Rough figures, taken from calculations and perturbed at random.

The approximate HSE06 number for the trap level E_t − E_v (-3/-4) of Sn vacancy in rutile SnO2 (P42/mnm) (remark: v_Sn(-4) may not be converged; v_Sn can rearrange into a lower defect) is about 2.61 eV.
Estimated pair binding energy (neutral defects, positive means attraction) for O_N–In_Ga in wurtzite GaN (P6₃mc) (approximate HSE06): 0.61 eV.
The approximate r2SCAN (Ansatz, on a learned potential's structure, coarse mesh) E_seg per defect for a Σ5(310) grain boundary in Cu, second form, with C in hole 2 is -0.1 eV.
For Ge_Si–Al_Si in c-Si, approximate r2SCAN gives the lowest energy found at a separation of 4.52 Å relative to the nearest-neighbor pair (charge state -1) as about -0.1 eV.
Q: What is the approximate HSE06 impurity energy on the N sublattice in the first atomic plane of In₀.₂₅Ga₀.₇₅N, referenced to the principal interfacial site for S in place of N at the interface of In0.25Ga0.75N on GaN(0001) (2.85×10¹⁴ per cm²)? A: about 0.01 eV.
The approximate r2SCAN trap level E_t − E_v (+1/0) for F on O's site next to Li on Be's site in wurtzite BeO (P63mc) is -0.13 eV.
The trap level E_t − E_v (+2/+1) for Al on Hf's site next to Ta on Hf's site in monoclinic HfO2 (P21/c) (remark: the host may rearrange around Al_Hf–Ta_Hf(+2)), according to approximate PBE0, is 0.4 eV.
The approximate HSE06 functional places the metastable trap depth E_c − E_t (+1/0) for Ti_Al–Ge_Al in wurtzite AlN (P6₃mc) at about 1.3 eV.
The approximate HSE06 number for the metastable trap level E_t − E_v (-1/-2) of F on O's site next to a vacancy of Zr in monoclinic ZrO2 (P21/c) (remark: F_O–v_Zr can rearrange into a lower defect) is about 1.5 eV.
Turning to V_La–Hf_La in A-type La₂O₃ (remark: a level of Hf_La(0) may be missing), the approximate HSE06 pair binding energy (Hf_La⁰ + V_La⁻³ → (Hf_La-V_La)⁻³, positive means attraction) amounts to 0.5 eV.
Here the lowest energy found at a separation of 4.64 Å relative to the nearest-neighbor pair (charge state 0) for V_O–C_O in c-In₂O₃ is given by approximate r2SCAN as 1.42 eV.
If approximate r2SCAN is used for Ca migration by the interstitial mechanism in ZrSiO4 (I41/amd, zircon-type, charge +2), the resulting migration energy along [0 0 1] is 0.2 eV.
The approximate r2SCAN (VASP, unrelaxed, k points: 4) data give the segregation energy relative to the bulk for the As dopant occupying Si site 1 in layer 1 of an amorphous Ti₀.₃₃(Si,Ge)0.67 contact to Si₀.₅Ge₀.₅ (2 Ge and 2 Si nearest neighbors, sample 2) as about -1.10 eV.
System: Sn migration by the interstitial mechanism in ZnS (F-43m, zinc-blende, charge +2) (remark: In r2SCAN a form with the displaced host atom further from the guest, or the host further rearranged, lies up to 0.2 eV below the lowest compact form); functional: approximate HSE06; 3D migration energy barrier E_m: about 0.2 eV.
